A fitted model's guesses for possibly hypothetical materials (not first-principles results).

crystal  space group  case  theory  surface energy σ [J/m^2]
RbTaWO6  Pnma  (011) surface  ML-r2SCAN meta-GGA  0.62
Br$_{32}$Cd$_{7}$Mo$_{16}$Zn(001) slab  C2/m  -  ML-r2SCAN meta-GGA  0.05